Estimated by a model fitted to DFT

ML-estimated r2SCAN+rVV10 gives FeB-type ZrGe(001) on cubic CdS(110) (remark: this method failed a lab check: work of separation) a work of interfacial separation of 1.2 J/m^2.

ML-estimated r2SCAN+rVV10 gives rhombohedral NaHoS2(10-14) on cubic Rb2Se(110) a work of interfacial separation of 0.5 J/m^2.

ML-estimated r2SCAN+rVV10 gives tetragonal Fe2B(211) on hexagonal Tc(0001) a work of interfacial separation of 5.1 J/m^2.

ML-estimated r2SCAN+rVV10 predicts that the Ta-terminated 211 MAX-type Ta2AlC(0001)–Re(0001) interface (remark: this method has passed no lab check, and failed one on pairs that react) has a work of separation (WoS) of 5.6 J/m^2.

ML-estimated r2SCAN+rVV10 predicts that cubic FeNi3(110) on tetragonal TiAl(001) has a work of interfacial separation of 5.2 J/m^2.

ML-estimated r2SCAN+rVV10 predicts that I41md TaAs(001) on Ibam Ba2ZnBi2(010) (remark: this method failed a lab check: work of separation) has a work of interfacial separation of 1.6 J/m^2.

ML-estimated r2SCAN+rVV10 predicts that tetragonal SnO(001) on triclinic Nb2Se9(001) has a work of interfacial separation of 0.2 J/m^2.

ML-estimated r2SCAN+rVV10 predicts that cubic Cu3TaSe4(110) on orthorhombic SrHfO3(001) has a work of interfacial separation of 0.9 J/m^2.

ML-estimated r2SCAN+rVV10 predicts that Td-WTe2(001) on hexagonal Ba4Ta2O9(0001) (remark: this method failed a lab check: work of separation) has a work of interfacial separation of 0.3 J/m^2.

ML-estimated r2SCAN+rVV10 gives cubic LuPd(100) on delafossite PtCoO2(01-12) a work of interfacial separation of 4 J/m^2.

ML-estimated r2SCAN+rVV10 gives orthorhombic Y4C5(010) on antifluorite Mg2Si(110) (remark: this method failed a lab check: work of separation) a work of interfacial separation of 1.8 J/m^2.

ML-estimated r2SCAN+rVV10 gives the Al-terminated 211 MAX-type Ta2AlC(0001)–Ti(0001) interface (remark: this method has passed no lab check, and failed one on pairs that react) a work of separation (WoS) of 3.9 J/m^2.

ML-estimated r2SCAN+rVV10 predicts that cubic LuPd(110) on trigonal CdAs2O6(10-10) (remark: this method failed a lab check: work of separation) has a work of interfacial separation of 4.4 J/m^2.

ML-estimated r2SCAN+rVV10 predicts that cubic ZrMo2(111) on fcc Pt(110) has a work of interfacial separation of 5.8 J/m^2.

ML-estimated r2SCAN+rVV10 predicts that hcp Er(10-10) on fcc Pt(100) has a work of interfacial separation of 5.6 J/m^2.

ML-estimated r2SCAN+rVV10 predicts that cubic BaMoO3(111) on hexagonal YCu5(0001) has a work of interfacial separation of 2.3 J/m^2.

ML-estimated r2SCAN+rVV10 gives tetragonal Ti5Te4(100) on trigonal AgScSe2(10-10) (remark: this method failed a lab check: work of separation) a work of interfacial separation of 0.8 J/m^2.

ML-estimated r2SCAN+rVV10 predicts that hexagonal LiPd(0001) on wurtzite-derived Mg2PN3(100) (remark: this method failed a lab check: work of separation) has a work of interfacial separation of 1.1 J/m^2.

ML-estimated r2SCAN+rVV10 predicts that hexagonal Ru(10-11) on paraelectric BaAl2O4(0001) (remark: this method failed a lab check: work of separation) has a work of interfacial separation of 1.6 J/m^2.

ML-estimated r2SCAN+rVV10 predicts that SnSe(111) [Cmcm] on rhombohedral BaSnF6(01-12) has a work of interfacial separation of 0.3 J/m^2.

ML-estimated r2SCAN+rVV10 gives Pm-3m ErMg(111) on Pnma YFeO3(110) (remark: this method failed a lab check: work of separation) a work of interfacial separation of 3.3 J/m^2.

ML-estimated r2SCAN+rVV10 predicts that bcc V(100) on rutile RuO2(100) has a work of interfacial separation of 6.4 J/m^2.

ML-estimated r2SCAN+rVV10 predicts that cubic LaRh2(100) on cubic LaZn(110) has a work of interfacial separation of 2.8 J/m^2.

ML-estimated r2SCAN+rVV10 predicts that tetragonal TaMoN(001) on cubic LiBr(100) (remark: this method failed a lab check: work of separation) has a work of interfacial separation of 0.5 J/m^2.

ML-estimated r2SCAN+rVV10 gives hexagonal Ru(0001) on cubic LaRu2(110) a work of interfacial separation of 4.1 J/m^2.

ML-estimated r2SCAN+rVV10 gives P63/mmc Re(10-10) on P6/mmm NbAu2(10-10) a work of interfacial separation of 6 J/m^2.

ML-estimated r2SCAN+rVV10 predicts that the rock salt-type HfC(110)–Cu(111) interface (remark: this method has passed no lab check, and failed one on pairs that react) has a work of separation (WoS) of 3.6 J/m^2.

ML-estimated r2SCAN+rVV10 predicts that Fm-3m NiSi2(111) on Pmmn TaNi3(001) has a work of interfacial separation of 3.7 J/m^2.

ML-estimated r2SCAN+rVV10 gives Pm-3m Ni3Si(111) on R-3m PdCoO2(01-15) a work of interfacial separation of 2.8 J/m^2.

ML-estimated r2SCAN+rVV10 predicts that anti-ThCr2Si2-type La2BiO2(101) on WC-type MoP(10-11) has a work of interfacial separation of 1.7 J/m^2.

ML-estimated r2SCAN+rVV10 predicts that tetragonal CuAl2(101) on fcc Rh(100) has a work of interfacial separation of 4.9 J/m^2.

ML-estimated r2SCAN+rVV10 gives Fm-3m Li2S(111) on P63mc CdS(10-10) a work of interfacial separation of 0.7 J/m^2.